Estimated by a model fitted to DFT

| Crystal | Functional | Remark | Work per unit area to separate the interface into two free surfaces [J/m2] |
|---|---|---|---|
| film of Fm-3m Co2MnGe(111) on Im-3m Mo(111) | estimated r²SCAN+rVV10 | - | 5.3 |
| film of R-3c Ti2O3(11-20) on Pna2_1 BeSiN2(100) | estimated r²SCAN+rVV10 | this method failed a lab check: work of separation | 2.9 |
| film of Im-3m Ta(110) on I4/mmm Bi2O2Te(101) | estimated r²SCAN+rVV10 | this method failed a lab check: work of separation | 3.4 |
| film of Im-3m W(100) on Pnma CoB(110) | estimated r²SCAN+rVV10 | - | 5.7 |
| film of R-3m Th3N4(0001) on Fm-3m Li2Te(111) | estimated r²SCAN+rVV10 | - | 0.8 |
| film of Cmcm HfGe2(021) on F-43m SiGe(110) | estimated r²SCAN+rVV10 | this method failed a lab check: work of separation | 1.9 |
| film of Pm-3m SrHg(110) on I4/mcm KInTe2(211) | estimated r²SCAN+rVV10 | this method failed a lab check: work of separation | 0.9 |
| film of P6_3/mmc CaIn2P2(0001) on F-43m CdS(111)A | estimated r²SCAN+rVV10 | - | 1.1 |
| film of Immm LiC(011) on R-3m BaGeF6(10-10) | estimated r²SCAN+rVV10 | - | 0.4 |
| 6H SiC(0001)A on Fd-3m MgRh2O4(111) | estimated r²SCAN+rVV10 | - | 5.3 |
| P63/mmc Pm(0001) on Fm-3m Pd(111) | estimated r²SCAN+rVV10 | - | 4.4 |
| Cmcm YSi(111) on R-3c Zr3O(10-11) | estimated r²SCAN+rVV10 | - | 2.4 |
| film of I4/mmm WSi2(110) on P6_3/mmc Hf2S(0001) | estimated r²SCAN+rVV10 | - | 4.3 |
| Fm-3m Ag(100) on R-3m KLaO2(10-14) | estimated r²SCAN+rVV10 | this method failed a lab check: work of separation | 0.6 |
| film of Pnma Cr3C(001) on Cmcm TiSi2(001) | estimated r²SCAN+rVV10 | - | 4.7 |
| film of P6_3/mmc Zr(0001) on Pa-3 PtAs2(110) | estimated r²SCAN+rVV10 | this method failed a lab check: work of separation | 3.6 |
| P6/mmm SrPd5(0001) on P42/mnm ZnSb2O6(101) | estimated r²SCAN+rVV10 | this method failed a lab check: work of separation | 1.7 |
| film of I4/mcm Nb5Ge3(110) on Cmcm ZrSi(001) | estimated r²SCAN+rVV10 | - | 4.1 |
| film of Fd-3m MgCu2(110) on Pn-3m SiC2N4(100) | estimated r²SCAN+rVV10 | this method failed a lab check: work of separation | 1 |
| Fm-3m HoTe(100) on Fm-3m Ir(111) | estimated r²SCAN+rVV10 | - | 2.8 |
| film of I4/mmm WSi2(001) on R3c BiFeO3(11-20) | estimated r²SCAN+rVV10 | this method failed a lab check: work of separation | 2.6 |
| Fd-3m Ge(100) on Pm-3m BaZrO3(110) | estimated r²SCAN+rVV10 | - | 1.2 |
| P-3m1 Sc2C(0001) on I41md NbAs(001) | estimated r²SCAN+rVV10 | - | 3 |
| film of Cm InGa3N4(010) [wurtzite (11-20)] on Cmcm InVO4(011) | estimated r²SCAN+rVV10 | - | 1.3 |
| film of Cmmm Ta5B6(010) on Cmce Ga(001) | estimated r²SCAN+rVV10 | - | 2.7 |
| film of P6_3/mmc PdTe(10-10) on Pnma SrHfO3(001) | estimated r²SCAN+rVV10 | this method failed a lab check: work of separation | 0.7 |
| Pm-3n Mo3Ge(100) on Fm-3m TaC(100) | estimated r²SCAN+rVV10 | - | 3 |
| film of P6/mmm YGa2(10-11) on P6/mmm ScB2(0001) | estimated r²SCAN+rVV10 | - | 3.5 |
| P63mc MoN(11-20) on Fm-3m Pt(111) | estimated r²SCAN+rVV10 | - | 3.9 |
| film of P6_3/mmc Ru(10-11) on P4/mmm TiAl(101) | estimated r²SCAN+rVV10 | - | 5.7 |
| film of Cmcm FeAl6(100) on Fm-3m ZrO2(110) | estimated r²SCAN+rVV10 | this method failed a lab check: work of separation | 2 |
| film of Pm-3m Ti3InN(100) on P6_3/mmc Cr2AlC(0001) | estimated r²SCAN+rVV10 | - | 4.5 |